Machine-learning estimates, not calculations

Calculations on a defect pair of an iron interstitial defect and a barium dopant on a hafnium site in monoclinic hafnium(IV) oxide with ML-estimated HSE06 yield an E_bind (Ba_Hf (q = 0) + Feᵢ (q = +4) ⇌ (Ba_Hf–Feᵢ) (q = +4), positive = bound) of 0.33 eV.

Calculations on a defect pair of a missing indium atom and a copper dopant on an indium site in indium monophosphide (InP) with ML-estimated HSE06 yield an E_bind (Cu_In (q = -2) + v_In (q = -1) ⇌ (Cu_In–v_In) (q = -3), positive = bound) of -0.1 eV.

Calculations on a defect pair of a nitrogen interstitial and a cobalt interstitial defect in gallium mononitride (GaN) with ML-predicted HSE06 (remark: shallow levels aren't counted) yield a (1+/0) level's depth below the conduction band minimum of 1.04 eV.

Calculations on hafnium hopping between interstitial positions in tetragonal tin(IV) oxide (SnO₂) (space group P4₂/mnm) (rutile, q = +2) with surrogate r2SCAN yield a migration barrier of 1.78 eV.

Calculations on Cr migration by the interstitial mechanism in LaAlO3 (space group R-3c) (rhombohedral, charge +1) with ML-r2SCAN yield a migration barrier of 1.84 eV.

With ML-predicted HSE06, we obtain for a defect pair of a hafnium dopant on a cerium site and an iron dopant on a cerium site in ceria (ceric oxide) (space group Fm3̄m) (remark: shallow levels aren't counted) a (2-/3-) level's depth below the conduction band minimum of 0.11 eV.

With ML-HSE06, we obtain for Sb on La's site next to interstitial N in hexagonal La2O3 (space group P-3m1) (remark: shallow levels aren't counted) a (5+/4+) level relative to the valence band maximum of 1.14 eV.

Calculations on v_Ga-mediated K_Ga diffusion in monoclinic gallium sesquioxide (Ga₂O₃) (space group C2/m) (β-phase, q = -5) with ML-HSE06 yield a migration barrier of 2.27 eV.

With estimated HSE06, we obtain for Al on Mg's site next to Hf on Mg's site in MgO (space group Fm-3m) (remark: shallow levels aren't counted) a (1+/0) level relative to the valence band maximum of 6.36 eV.

With estimated HSE06, we obtain for Mn on Zr's site next to W on Zr's site in monoclinic ZrO2 (space group P21/c) an E_bind (Fermi level at the host's own trapped hole's level, positive = bound) of -0.46 eV.

Calculations on As on O's site next to a vacancy of O in cubic Sc2O3 (space group Ia-3) with ML-HSE06 yield an E_bind (As_O (q = -1) + v_O (q = -1) ⇌ (As_O–v_O) (q = -2), positive = bound) of 0.47 eV.

With ML-predicted HSE06, we obtain for a defect pair of a rhenium dopant on a silicon site and an indium dopant on a carbon site in 4H-carborundum (remark: shallow levels aren't counted) a (0/1-) level relative to the valence band maximum of 2.48 eV.

Calculations on Hf on Si's site next to interstitial Li in beta-Si3N4 (space group P63/m) with ML-predicted HSE06 (remark: shallow levels aren't counted) yield a (2-/3-) level relative to the valence band maximum of 5.59 eV.

Calculations on a defect pair of a fluorine dopant on an oxygen site and a chlorine dopant on an oxygen site in theta-aluminum(III) oxide (space group C2/m) with surrogate HSE06 yield an E_bind (Cl_O (q = +1) + F_O (q = +1) ⇌ (Cl_O–F_O) (q = +2), positive = bound) of -0.28 eV.

With ML-estimated HSE06, we obtain for a defect pair of a lithium interstitial defect and a tin dopant on a zinc site in zinc blende ZnS (space group F4̄3m) an E_bind (neutral pair from neutral constituents, positive = bound) of 0.68 eV.

With estimated HSE06, we obtain for a defect pair of a substitutional silicon atom and a substitutional palladium atom in cubic carbon (C) (space group Fd3̄m) an E_bind (Pd_C (q = -1) + Si_C (q = 0) ⇌ (Pd_C–Si_C) (q = -1), positive = bound) of -0.28 eV.

Calculations on v_Al-mediated Ag_Al diffusion in aluminium nitride (AlN) (q = -5) with ML-estimated HSE06 yield a migration barrier of 2.35 eV.

With ML-predicted HSE06, we obtain for a defect pair of a fluorine interstitial defect and an arsenic dopant on a nitrogen site in cubic boron nitride (BN) (space group F4̄3m) an E_bind (As_N (q = 0) + Fᵢ (q = 0) ⇌ (As_N–Fᵢ) (q = 0), positive = bound) of 1.11 eV.

With ML-HSE06, we obtain for La on W's site next to P on Se's site in 2H-WSe2 (space group P63/mmc) (remark: shallow levels aren't counted) a (0/1-) level relative to the valence band maximum of 0.7 eV.

Calculations on Co migration by the interstitial mechanism in TiO2 (space group P42/mnm) (rutile, charge +2) with surrogate r2SCAN yield a migration barrier of 0.75 eV.

With ML-HSE06, we obtain for a defect pair of a cobalt interstitial defect and an arsenic dopant on a tellurium site in cadmium(II) telluride (CdTe) an E_bind (p-type limit, EF = Ev, positive = bound) of 0.48 eV.

Calculations on a defect pair of a potassium interstitial defect and a substitutional zinc atom in elemental silicon (Si) with ML-predicted HSE06 (remark: shallow levels aren't counted) yield a (1+/0) level relative to the valence band maximum of 0.04 eV.

With estimated HSE06, we obtain for gallium hopping between interstitial positions in trigonal silicon(IV) oxide (SiO₂) (space group P3₂21) (α-quartz, q = +3) a migration barrier of 0.18 eV.

With surrogate r2SCAN, we obtain for v_Ni-mediated Sb_Ni diffusion in orthorhombic nickel monosilicide (NiSi) (space group Pnma) (orthorhombic) a migration barrier of 2.4 eV.